tetragonal RuIn3 (001)/cubic calcium oxide (100) heterostructure | ML-r2SCAN+rVV10 with HSE06 band edges | valence band offset ΔE_v (positive if lower in the substrate): 2.78 eV
a-TaNb (atomic ratio Ta:Nb = 87:13) | ML-DFT (r2SCAN) (remark: a learned potential made the glass) | per-atom formation energy: 0.19 eV per atom
rhombohedral AlBeGaO4 (space group R3) | ML-r2SCAN, quasi-harmonic to first order | mean linear thermal expansion coefficient at room temperature from r2SCAN: 2.1 ppm/K
MoRh3 on Ga2AsSb(110) | ML-DFT (r2SCAN) | interfacial energy: 0.40 J/m²
hexagonal cadmium sulfide (11-20) with a trigonal hafnium ditelluride (0001) overlayer | ML-r2SCAN+rVV10 (remark: this method failed a lab check) | ideal work of separation: 0.25 J/m²
gallium nitride covered by Y0.6Ti0.4O1.7 | ML-r2SCAN with hybrid band edges (remark: a learned potential made the glass; this method failed a lab check) | conduction band offset ΔE_c (positive if lower in the semiconductor): 1.19 eV
Hf2ZrN2 (space group R-3m) | ML-DFT (r2SCAN) | average linear thermal expansion coefficient at room temperature: 6.2 ppm/K
triclinic AgAs2Be2KO8 (space group P-1), at 300 kelvin | ML-DFT (r2SCAN) | lattice thermal conductivity κ_pure of isotopically pure material: 1.60 W m⁻¹ K⁻¹
glassy Ti18.8Ge12.2Ta2O67 | ML-DFT (r2SCAN) (remark: a learned potential made the glass) | total dielectric constant (electronic + ionic): 15.9
monoclinic CKMg3N10Nb6 (space group P21) | ML-DFT-LDA | ΔH_f: -1.18 eV per atom
glassy GaTeS (atomic ratio Ga:Te:S = 12:84:4) | ML-r2SCAN+D3 (remark: a learned potential made the glass) | ΔE_form: -0.02 eV per atom
Tl3Sr2UTe6 (space group C2/m) | ML-r2SCAN+rVV10 | electron effective mass m*: 4.9 m0